Q: What does ML-r2SCAN+rVV10 give for C20H15NS (P21)?
A: The predicted direct band gap deformation potential ∂E_g,dir/∂ln V is 1.07 eV.

Task: estimate the ML-r2SCAN result for In6 Pt1 Sr2 (P-3m1).
Answer: C_abs/V of a small sphere in water (700–1350 nm) 3.67 μm²/μm³

Q: What does ML-r2SCAN give for Ag2 Cr1 Zn1 (F-43m)?
A: The spectral reflectance R(λ) at 650 nm is 68.3 %.

Q: What does ML-r2SCAN+rVV10 shifted to the HSE06 gap give for Ag1 At4 In1 (P4/nmm)?
A: The refractive index extrapolated to infinite wavelength is 2.45.

Task: estimate the ML-r2SCAN result for Nb1 Sc1 Si2 (P21/m).
Answer: real part of the dielectric constant at a wavelength of 633 nm 2.9

Q: What does ML-r2SCAN+rVV10 give for Co3 Ga3 P4 (P21/c)?
A: The ρ is 6.22 g cm⁻³.

Q: What does ML-r2SCAN+rVV10 give for Bi1 Ca1 Cr1 S4 (P2/m)?
A: The vibrational Helmholtz free energy at 1000 K is -356 meV/atom.

Task: estimate the ML-r2SCAN+U result for a Mn1 O4 Y2(110) slab (Fd-3m) (from the bulk band edges).
Answer: electron affinity (EA) 1.09 eV

Task: estimate the ML-r2SCAN result for TlAlSeS (I212121).
Answer: max. coupling kt² 1.78 %

Q: What does ML-r2SCAN+SOC give for Br2 C10 Na10 O2 (Cc)?
A: The spin-splitting coefficient α_VB is 0.0404 eV Å.

Q: What does ML-r2SCAN give for ScRhZnGa (P-3m1)?
A: The square root of the mean-square Fermi velocity is 5.22 ×10⁵ m/s.

Task: estimate the ML-r2SCAN result for Ba2 Hg1 O8 P2 (C2/m).
Answer: band-gap shift per unit pressure 29 meV/GPa

Task: estimate the ML-r2SCAN result for B4 H11 Na1 P1 (P1).
Answer: r2SCAN gap without SOC 5.44 eV

Task: estimate the ML-r2SCAN result for C7H6N2O5 (P42/mbc).
Answer: refractive index anisotropy (Δn) 0.215

Task: estimate the ML-r2SCAN result for Ca1 Ge5 Li2 (Immm).
Answer: unscreened Drude ħω_p 5.78 eV

Q: What does ML-r2SCAN+U give for Cu1 Mn1 O6 Si2 (C2/m)?
A: The E(VB) − E(VB−1) in the spin channel of the valence-band maximum is 0.094 eV.